{"formula": "SrxCa1−xHfO3 (x = 0.5)/BaxSr1−xTiO3 (x = 0.5) interface, (001) orientation, at the in-plane lattice constant of PbTiO3", "xc": "an ML model of a dielectric-dependent hybrid + SOC", "remark": "this method failed a lab check", "electron barrier from the first layer into the second [eV]": -2.4}
{"formula": "Sn7Rh2Sr3", "sg": "Cmmm, orthorhombic", "xc": "ML-r²SCAN", "energy of formation [eV per atom]": -0.6}
{"formula": "Pt3Sn(111)/baddeleyite-structured HfO2(111)", "xc": "ML-r²SCAN+rVV10 with HSE06 band edges", "electron barrier [eV]": 2.3}
{"formula": "LaTe/Si(111) interface", "xc": "ML-r²SCAN with HSE06 band edges", "remark": "this method failed a lab check", "electron barrier [eV]": 0.5}